Machine-learning estimates, not calculations

Fm-3m GeTe(100) on P41212 TeO2(101) by estimated r2SCAN+rVV10 -> work of separation (WoS) 0.39 J/m^2